Surrogate-model predictions

According to ML-r2SCAN+rVV10, cubic GaAs(111)A on top of cubic CeO2(111) has a work of separation W_sep of 1.45 J m-2.